Estimated by a model fitted to DFT

| Formula | Space group | Case | Method | Remark | +1/0 thermodynamic level below the CBM [eV] |
|---|---|---|---|---|---|
| 4H-SiC | P63mc | substitutional Si on the C sublattice next to a Ni atom at an interstitial site | ML-estimated HSE06 | shallow levels aren't counted | 1.87 |